Provenance: each value below was estimated by a machine-learned model emulating the named method, and none was calculated or measured. Some random noise has been added.

Modelling a single tellurium atom replacing Si sitting between the Pt film and the Si(001) surface (remark: an idealized interface) with ML-predicted r²SCAN, one finds that the interface segregation energy (lowest-energy interface site minus semiconductor bulk site) is -2.1 eV.
Here the minimum segregation energy (interface minus semiconductor interior, at the most favourable site) for aluminum occupying one Si site at the YPt2/Si(110) interface (remark: an idealized interface) is given by ML-predicted r²SCAN as -1.58 eV.
If you need the work of separation (relaxed, with the impurity staying on whichever surface gives the lower energy) for TiN(001) deposited over 12.2 chlorine atoms per square nanometre on molybdenum disilicide-structured WSi2(001) (remark: not checked against measurements), ML-predicted r²SCAN gives about 1.8 J/m^2.
Property: pair binding energy (positive if bound) for neutral pair from neutral constituents; system: a B–Sb defect pair (B_{i}–Sb_{La}) in rhombohedral perovskite LaAlO3; ML-predicted HSE value: 1.9 eV.
Note that the ML-predicted r²SCAN minimum segregation energy (interface minus semiconductor interior, at the most favourable site) for one hydrogen atom in an interstitial position at the boundary between Si(001) and a film of Sc3Si5 (AlB2 type with ordered vacancies) (remark: an idealized interface) is -1.46 eV.
According to ML-predicted HSE, the binding energy of the complex for neutral defects (positive if bound) for Nb on Al's site next to interstitial Hf in α-Al2O3 (R-3c) equals about 2.72 eV.
The binding energy (neutral defects, energy cost of separating the pair) that ML-predicted HSE assigns to a nearest-neighbor Be_{Al}–Cd_{Al} pair in alpha-Al₂O₃ is 0.59 eV.
The table lists the ML-predicted HSE E_b (positive means attraction) for neutral defects for vanadium on the germanium site adjacent to aluminum in an interstitial position in zincblende SiGe (F-43m, No. 216, ordered mixed crystal) as 2.0 eV.
Our ML-predicted r²SCAN estimate of the interface segregation energy (referenced to the dopant inside the semiconductor, negative if the best interface site attracts it) for nitrogen at an interstitial site at the interface between a-TaYO4 and Si(001) (remark: an idealized interface; a learned potential made the glass) is -0.9 eV.
ML-predicted r²SCAN+rVV10 puts the work of adhesion (energy per area to part the interface into relaxed surfaces, leaving the impurity where the energy is lower) for the Ni(111)/rutile-structured SnO2(110) junction incorporating oxygen at 9.3 atoms per nm² (remark: this method failed a lab check: a work of adhesion's change between two substrates) at about 0.9 J/m^2.
